Estimated by a model fitted to DFT

crystal & functional & remark & work of separation [J m⁻²] \\
\hline
P6/mmm SrPd5(10-10) on R-3m RbSmSe2(10-11) & ML-r2SCAN+rVV10 & this method failed a lab check: work of separation & 1.2 \\
Zr(0001)/rutile-structured ZnF$_2$(110) stack & ML-r2SCAN+rVV10 & this method failed a lab check: a work of adhesion's change between two substrates & 1.8 \\
C2/m Hf2Te(100) on P63/mmc Zr(10-11) & ML-r2SCAN+rVV10 & - & 2.6 \\
TiC(100) (Fm-3m) with a PtSb(10-11) (P6$_3$/mmc) overlayer & ML-r2SCAN+rVV10 & - & 2.1 \\
CoGe(110) (C2/m) with a SrSn(001) (Cmcm) overlayer & ML-r2SCAN+rVV10 & - & 1.8 \\
Ibam SiS2(010) on Pnma Sb2Se3(100) & ML-r2SCAN+rVV10 & - & 0.2 \\
YH$_2$(110) (Fm-3m) with a Ni(111) (Fm-3m) overlayer & ML-r2SCAN+rVV10 & - & 2.4 \\
Fm-3m Li2Se(110) on F-43m VFeSb(110) & ML-r2SCAN+rVV10 & - & 1.5 \\
Im-3m V(110) on I-42d CdGeAs2(101) & ML-r2SCAN+rVV10 & this method failed a lab check: work of separation & 2.8 \\
Pm-3m ThTe(110) on Pm-3m LaMg(111) & ML-r2SCAN+rVV10 & - & 1.4 \\
PtIn$_2$(111) (Fm-3m) with an IrO$_2$(100) (P4$_2$/mnm) overlayer & ML-r2SCAN+rVV10 & - & 1.7 \\
K2PtCl6 (111) covered by Mo2C (101) & ML-r2SCAN+rVV10 & this method failed a lab check: work of separation & 1.8 \\